Machine-learning estimates, not calculations

When N on O's site next to Se on O's site in HfO2 (Pca21) is calculated with ML-predicted HSE06 hybrid DFT (remark: shallow levels aren't counted), the (+/−) defect level above the top of the valence band is 2.58 eV.